Machine-learning estimates, not calculations

P63/mmc PtSn(10-11) on C2/m BiSe2(10-1); estimated r2SCAN+rVV10 (remark: this method failed a lab check: work of separation); interfacial work of separation 1.42 J/m2
P42/mnm IrO2(100) on C2/c ZnSiO3(110); estimated r2SCAN+rVV10 (remark: this method failed a lab check: work of separation); interfacial work of separation 1.6 J/m2
technetium(10-10) deposited on tantalum dioxide (110); estimated r2SCAN+rVV10; interfacial work of separation 2.4 J/m2
TiAlN2(110) [rock salt (100)] deposited on germanium difluoride (011); estimated r2SCAN+rVV10 (remark: this method failed a lab check: work of separation); interfacial work of separation 1.23 J/m2
Ti3AlC(100) deposited on dimolybdenum boride (211); estimated r2SCAN+rVV10; interfacial work of separation 4.53 J/m2
hexagonal niobium nitride (10-10) deposited on cubic cadmium selenide (110); estimated r2SCAN+rVV10 (remark: this method failed a lab check: work of separation); interfacial work of separation 0.58 J/m2
iridium(111)/Mg-terminated magnesium diboride (0001) interface; estimated r2SCAN+rVV10 (remark: this method has passed no lab check, and failed one on pairs that react); interfacial work of separation 3.88 J/m2
P6/mmm AlB2(0001) on R-3 Pd20Te7(11-20); estimated r2SCAN+rVV10; interfacial work of separation 3.49 J/m2
lanthanum monotelluride (100) deposited on magnesium(0001); estimated r2SCAN+rVV10; interfacial work of separation 0.81 J/m2
gallium(010)/molybdenum dioxide (100) interface; estimated r2SCAN+rVV10 (remark: this method has passed no lab check, and failed one on pairs that react); interfacial work of separation 1.37 J/m2
calcium(110) deposited on Sc5Si3(10-10); estimated r2SCAN+rVV10; interfacial work of separation 1.61 J/m2
P4/mmm MnPt(110) on Fm-3m Cu(110); estimated r2SCAN+rVV10; interfacial work of separation 3.15 J/m2